Rough figures, taken from calculations and perturbed at random

Compound; System; Theory; Charge-state transition level (−/0) referenced to the VBM [eV]
monoclinic ZrO2; (V_O + V_O) complex; approximate HSE06; 5.03
m-HfO2; (Ti_Hf + F_O) complex; approximate HSE06; 5.01